Rough figures, taken from calculations and perturbed at random.

The approximate HSE06 maximum saddle-point energy of jumps in which the solute moves for the B–vacancy pair moving on the Al sublattice in zinc blende AlAs (F-43m, q = -3) (remark: The lowest form's or the saddle's largest moves, in the smaller cell and then in HSE06, add up to over 0.8 Å, so HSE06's value is less sure) is about 3.04 eV.
Evaluating the maximum saddle-point energy of jumps in which the solute moves for Zn migration by the vacancy mechanism in MgO (Fm-3m, rock-salt, on Mg's site, paired with a vacancy of Mg, charge -2) (remark: 1 of the search's elastic bands or relaxations gave no result, which could hide a lower path) with approximate r2SCAN gives about 0.95 eV.
Method: approximate r2SCAN; property: maximum saddle-point energy of jumps in which the solute moves; structure: In migration by the vacancy mechanism in Au (Fm-3m, fcc, on Au's site, paired with a vacancy of Au); value: about 0.05 eV.
Approximate r2SCAN maximum saddle-point energy of jumps in which the solute moves for Te migration by the vacancy mechanism in SiC (P63mc, 4H, on Si's site, paired with a vacancy of Si, charge -2): 2.1 eV.
Method: approximate HSE06; property: maximum saddle-point energy of jumps in which the solute moves; structure: Si migration by the vacancy mechanism in BN (F-43m, zinc-blende, on B's site, paired with a vacancy of B, charge -2); value: about 1.1 eV.
